Predictions of a model fitted to DFT for known or invented materials.

Crystal, Symmetry, Theory, Estimated excess of the optical onset over the energy gap [eV]
triclinic C28H24N6AgO4P4, "P-1, triclinic", ML-r²SCAN+rVV10 shifted to the HSE06 gap, 0.124